# Properties predicted by machine learning for possibly hypothetical materials (not calculations)

[ML-r²SCAN] titanium (I-43m), O at infinite dilution: heat of solution from its element = -4.30 eV
[ML-r²SCAN] face-centered cubic palladium, Ba at infinite dilution: heat of solution from its element = 0.56 eV